Task: estimate the ML-r²SCAN result for PtAl4In5 (Pmma).
Answer: formation energy -0.14 eV per atom